Compound; Space group; Theory; Largest longitudinal e [C/m²]
Dy₁₄In₂O₂₃(O₂); #1; ML-r2SCAN and HSE06; 0.29
LaPr₂Ag₃Te₃Se₃; #9; ML-r2SCAN+rVV10 and r2SCAN; 0.21
AgInTeSe; #9; ML-r2SCAN+rVV10 and r2SCAN; 0.22
CdZnSn₂As₄; #82; ML-r2SCAN meta-GGA; 0.06
CaAgSb; Cmm2; ML-r2SCAN+rVV10 and r2SCAN; 0.36
BaV4O10; Pmm2; ML-r2SCAN+U and HSE06; 0.43
ZnCd₂Se₂S; #36; ML-r2SCAN+rVV10 and r2SCAN; 0.32
MgP₂; #160; ML-r2SCAN+rVV10 and r2SCAN; 0.11
BaAg₂CeSe₄; #23; ML-r2SCAN+rVV10 and r2SCAN; 0.13
MgGd₂SiO₃N₂; #19; ML-r2SCAN meta-GGA; 0.34
BaMg₁₂Be₁₄SbAs₁₇; #1; ML-r2SCAN+rVV10 and r2SCAN; 0.31
MgZnSnCl₆; #149; ML-r2SCAN meta-GGA; 0.27
MgGa₄O₇; #31; ML-r2SCAN meta-GGA; 1.18
YBe₂PN₄; #121; ML-r2SCAN meta-GGA; 0.81
BaCrTeO6; C2; ML-r2SCAN and HSE06; 0.55
Hg₃As₂Se₈; #118; ML-r2SCAN meta-GGA; 0.15
NiGaF₅; #20; ML-r2SCAN meta-GGA; 0.04
Fr₅BeRuS₁₀; #8; ML-r2SCAN and HSE06; 0.17
BaSr₃Al₄As₂O₁₃; #21; ML-r2SCAN meta-GGA; 0.33
CaLaScWO₆; #1; ML-r2SCAN+U and HSE06; 0.34
Cu₃Ti₂O₇; #36; ML-PBEsol+U; 1.99
SrCa2In6O12; P-6; ML-r2SCAN meta-GGA; 0.26
Ba4Ag4As3P; P1; ML-r2SCAN+rVV10 and r2SCAN; 0.11
HfTiS₆; #6; ML-r2SCAN+rVV10 and r2SCAN; 0.07
Zn2OS; P3m1; ML-r2SCAN+rVV10 and r2SCAN; 0.69
Ca₇In₂Fe₄O₁₄; #8; ML-r2SCAN+U and HSE06; 0.84
Ra₃ZnTiWO₉; #186; ML-r2SCAN meta-GGA; 0.42
BaAl₂B₂PbSe₈; #146; ML-r2SCAN meta-GGA; 0.61
Lu3Y5O12; P1; ML-r2SCAN meta-GGA; 0.06
Ba2LaInSe5; Cmc21; ML-r2SCAN+rVV10 and r2SCAN; 0.23
MgAl₄S₇; #31; ML-r2SCAN+rVV10 and r2SCAN; 0.18
AgCu2TaTeSe3; Cm; ML-r2SCAN meta-GGA; 0.14